Properties predicted by machine learning for possibly hypothetical materials (not first-principles results).

Calculations on Cu₂BaO₃ (#59) with ML-r²SCAN+U+rVV10, with HSE06's ε∞ yield an ε(0) of 12.